Properties predicted by machine learning for materials that may not exist (not simulated directly)

Crystal  Space group  Method  Predicted minimum direct band gap [eV]
TiFMoSb2Te5  Cm  ML-HSE06  0.93